Crystal & Symmetry & Functional & DOS at the Fermi level [per eV per atom] \\
\hline
ScMg2Ga2 intermetallic & I4/mmm, No. 139 & ML-DFT-PBEsol & 0.386 \\
indium gallium arsenide InGaAs4 & C2/m, No. 12 & ML-r2SCAN+rVV10 & 0.094 \\
TmCo7Cu7Si7Ni8Sn & P4mm, No. 99 & ML-DFT-r2SCAN & 0.360 \\
Ga3V2S6 & C2/m & ML-r2SCAN+U & 0.163 \\
uranium aluminum silicide UAl2Si2 & P-3m1, No. 164 & ML-DFT-r2SCAN & 0.448 \\
NaSrMg intermetallic & Imma, No. 74 & ML-DFT-r2SCAN & 0.79 \\
CuPd3 & P63/mmc & ML-DFT-r2SCAN & 1.07 \\
hafnium zirconium germanide HfZr2Ge6 & C2/m, No. 12 & ML-DFT-r2SCAN & 0.268 \\